Estimated by a model fitted to DFT

ML-estimated HSE06 gives W_Hf-Mn_Hf in ferroelectric orthorhombic HfO2 (remark: shallow levels aren't counted) a transition level above valence band (0/-1) of 3.27 eV.
ML-HSE06 gives Na_i-Fe_C in 4H-SiC a binding energy (positive if they attract) (Fe_C(-2) + Na_i(+1) → Fe_C–Na_i(-1)) of 1.63 eV.